ML estimates:

- orthorhombic Sr2Ga2Se5 [Pna21, #33]: ML-r²SCAN predicted band gap 2.34 eV
- NiCo electrode on amorphous HfSiO4: ML-r²SCAN (remark: a learned potential made the glass) unrelaxed work of separation 1.11 J/m²
- C solute in Al at 500 K: ML-r²SCAN free energy of segregation to grain boundaries -0.49 eV
- rock-salt GdSb(100)/hexagonal AlN(11-20) Schottky contact: ML-r²SCAN+rVV10 with HSE06 band edges (remark: this method failed a lab check; 4f levels left out) electron barrier 2.56 eV
- Hf(0001) on SnO2(101) (rutile structure): ML-r²SCAN+rVV10 with HSE06 band edges electron barrier -0.24 eV
- rhombohedral Zn6Ni19B6Sb3As [R-3, #148]: ML-r²SCAN+D4 bulk modulus 169 GPa
- GaN–In0.1875Al0.125Ga0.6875N heterointerface, strained to GaN (0001): ML-HSE06+SOC (remark: this method failed a lab check) hole barrier from the first layer into the second -0.14 eV
- LaLuO3/K0.5Na0.5TaO3 on BaSn0.25Ti0.75O3(001): an ML model of a dielectric-dependent hybrid+SOC (remark: this method failed a lab check) hole barrier from the first layer into the second 0.38 eV
- triclinic C4H8Br4STe [P-1, #2]: ML-r²SCAN+rVV10 hole mass 2.70 m_e
- tetragonal Th3(BO3)4 [P-4b2, #117]: ML-HSE06 static dielectric constant 15.4
- C8H24NiGe4N2S10 [I-4]: ML-r²SCAN+rVV10 bulk modulus 16.8 GPa
- hexagonal Y5Pd3O [P63/mcm, #193], O hopping between interstitial positions, path: the easiest: ML-r²SCAN on a learned potential's paths migration barrier 1.06 eV